Surrogate-model predictions

Compound & Space group & Case & Method & Remark & Result \\
\hline
alpha-Al$_2$O$_3$ & - & Hf$_\text{Al}$-Mn$_\text{i}$ pair & ML-hybrid DFT (HSE06) & - & pairing energy for Hf$_\text{Al}^{•}$ + Mn$_\text{i}^{••••}$ -> (Hf$_\text{Al}$-Mn$_\text{i}$)$^{•••••}$ (energy released on pairing) -1.6 eV \\
wurtzite BeO & - & P$_\text{Be}$-Cl$_\text{i}$ pair & estimated hybrid DFT (HSE06) & - & pairing energy for P$_\text{Be}$′ + Cl$_\text{i}$′ -> (P$_\text{Be}$-Cl$_\text{i}$)′′ (energy released on pairing) 1.42 eV \\
HfO$_2$ & Pca2$_1$, No. 29 & W$_\text{Hf}$-O$_\text{i}$ pair & ML-predicted hybrid DFT (HSE06) & shallow levels aren't counted & transition level (6−/5−) below E$_c$ 0.75 eV \\
AlN & P6$_3$mc, No. 186 & Al-vacancy-assisted migration of Al-site Ta, wurtzite, charge state -2 & ML-estimated DFT (r2SCAN) & - & migration barrier 2.78 eV \\
zincite (ZnO) & - & Hf$_\text{Zn}$-Na$_\text{Zn}$ pair & ML-predicted hybrid DFT (HSE06) & - & pairing energy for neutral defects (energy released on pairing) 3.59 eV \\
TiC & Fm-3m & Ta migration by the vacancy mechanism, rock-salt, on C's site, paired with a vacancy of C & ML-estimated DFT (r2SCAN) & - & migration barrier 4.9 eV \\
monoclinic ZrO$_2$ & P2$_1$/c, No. 14 & Ge$_\text{Zr}$-W$_\text{Zr}$ pair & surrogate hybrid DFT (HSE06) & - & pairing energy for Ge$_\text{Zr}^{×}$ + W$_\text{Zr}^{•}$ -> (Ge$_\text{Zr}$-W$_\text{Zr}$)$^{•}$ (energy released on pairing) 0.25 eV \\
diamond-cubic Ge & Fd$\bar{3}$m, No. 227 & substitutional vanadium next to a Ni interstitial defect & surrogate hybrid DFT (HSE06) & shallow levels aren't counted & transition level (−/+) above E$_v$ 0.36 eV \\
rutile TiO$_2$ & - & F$_\text{O}$-Hf$_\text{Ti}$ pair & estimated hybrid DFT (HSE06) & shallow levels aren't counted & donor level (0/+) above E$_v$ 3.11 eV \\
ZnS & F$\bar{4}$3m, No. 216 & diffusion of interstitial W, zinc-blende, charge state +4 & ML-hybrid DFT (HSE06) & - & migration barrier 1.57 eV \\
diamond cubic Si & Fd$\bar{3}$m, No. 227 & Ag$_\text{Si}$-Bi$_\text{Si}$ pair & ML-hybrid DFT (HSE06) & shallow levels aren't counted & donor level (0/+) above E$_v$ 0.33 eV \\
La$_2$O$_3$ & P$\bar{3}$m1, No. 164 & La-vacancy-assisted migration of La-site C, hexagonal, charge state -2 & ML-hybrid DFT (HSE06) & - & migration barrier 2.07 eV \\
4H-SiC & - & Bi$_\text{C}$-Ni$_\text{i}$ pair & ML-estimated hybrid DFT (HSE06) & - & pairing energy for Bi$_\text{C}^{••}$ + Ni$_\text{i}^{•}$ -> (Bi$_\text{C}$-Ni$_\text{i}$)$^{•••}$ (energy released on pairing) -0.27 eV \\
cubic CeO$_2$ & - & Hf$_\text{Ce}$-K$_\text{Ce}$ pair & estimated hybrid DFT (HSE06) & - & pairing energy for Hf$_\text{Ce}^{×}$ + K$_\text{Ce}$′′′ -> (Hf$_\text{Ce}$-K$_\text{Ce}$)′′′ (energy released on pairing) 0.41 eV \\
zircon (ZrSiO$_4$) & - & Re$_\text{Zr}$-Ta$_\text{Si}$ pair & ML-predicted hybrid DFT (HSE06) & shallow levels aren't counted & triple acceptor level (3−/2−) above E$_v$ 6.23 eV \\
wurtzite GaN & P63mc & Al on Ga's site next to N on Ga's site & ML-hybrid DFT (HSE06) & - & pairing energy for Al$_\text{Ga}^{×}$ + N$_\text{Ga}^{••}$ -> (Al$_\text{Ga}$-N$_\text{Ga}$)$^{••}$ (energy released on pairing) 0.07 eV \\
rutile SnO$_2$ & P4$_2$/mnm, No. 136 & Mg$_\text{Sn}$-Zn$_\text{Sn}$ pair & ML-estimated hybrid DFT (HSE06) & - & pairing energy for Mg$_\text{Sn}$′ + Zn$_\text{Sn}^{×}$ -> (Mg$_\text{Sn}$-Zn$_\text{Sn}$)′ (energy released on pairing) 1.4 eV \\
beta-Ga2O3 & C2/m & S on O's site next to Sc on Ga's site & ML-hybrid DFT (HSE06) & - & pairing energy for S$_\text{O}^{×}$ + Sc$_\text{Ga}^{×}$ -> (S$_\text{O}$-Sc$_\text{Ga}$)$^{×}$ (energy released on pairing) -0.31 eV \\
zinc-blende ZnTe & - & W$_\text{Zn}$-Ni$_\text{i}$ pair & estimated hybrid DFT (HSE06) & - & pairing energy for Fermi level in the middle of the gap (energy released on pairing) 0.33 eV \\
cubic BAs & F$\bar{4}$3m, No. 216 & Cl$_\text{As}$-S$_\text{As}$ pair & surrogate hybrid DFT (HSE06) & shallow levels aren't counted & double donor level (+/2+) above E$_v$ 0.61 eV \\
SrTiO3 & I4/mcm & N migration by the interstitial mechanism, tetragonal, charge -3 & ML-hybrid DFT (HSE06) & - & migration barrier 1.74 eV \\
zinc-blende ZnSe & F-43m & Be on Zn's site next to Hf on Zn's site & ML-estimated hybrid DFT (HSE06) & shallow levels aren't counted & double donor level (+/2+) above E$_v$ 1.97 eV \\
β-Si$_3$N$_4$ & P6$_3$/m, No. 176 & Hf$_\text{Si}$-Sc$_\text{Si}$ pair & ML-hybrid DFT (HSE06) & - & pairing energy for neutral defects (energy released on pairing) 0.16 eV \\
CaF$_2$ & Fm$\bar{3}$m, No. 225 & Ca-vacancy-assisted migration of Ca-site Ni, fluorite-type, charge state -2 & ML-predicted DFT (r2SCAN) & - & migration barrier 1.84 eV \\
In$_2$O$_3$ & Ia$\bar{3}$, No. 206 & diffusion of interstitial Se, bixbyite, charge state +2 & ML-predicted DFT (r2SCAN) & - & migration barrier 1.34 eV \\
ordered Hf$_{0.5}$Zr$_{0.5}$O$_2$ & Pc, No. 7 & La$_\text{Hf}$-Mg$_\text{Zr}$ pair, alloy with ordered site occupancy & ML-hybrid DFT (HSE06) & shallow levels aren't counted & double donor level (+/2+) above E$_v$ 0.43 eV \\
alpha-quartz GeO2 & P3121 & C on Ge's site next to Lu on Ge's site & ML-estimated hybrid DFT (HSE06) & - & pairing energy for Fermi level at the conduction band minimum (energy released on pairing) 0.86 eV \\
GaP & F$\bar{4}$3m, No. 216 & diffusion of interstitial Mn, zinc-blende, charge state 0 & surrogate hybrid DFT (HSE06) & - & migration barrier 0.57 eV \\
CdTe & F-43m & W migration by the interstitial mechanism, zinc-blende, charge +1 & ML-estimated DFT (r2SCAN) & - & migration barrier 0.92 eV \\
BN & F$\bar{4}$3m, No. 216 & P$_\text{B}$-Se$_\text{N}$ pair & surrogate hybrid DFT (HSE06) & - & pairing energy for P$_\text{B}^{••}$ + Se$_\text{N}^{•}$ -> (P$_\text{B}$-Se$_\text{N}$)$^{•••}$ (energy released on pairing) -2.09 eV \\
YOF & R-3m & Ti migration by the interstitial mechanism, rhombohedral, charge +4 & ML-DFT (r2SCAN) & - & migration barrier 2.19 eV \\
cubic Sc$_2$O$_3$ & - & Hf$_\text{Sc}$-Si$_\text{O}$ pair & ML-estimated hybrid DFT (HSE06) & - & pairing energy for neutral defects (energy released on pairing) 2.35 eV \\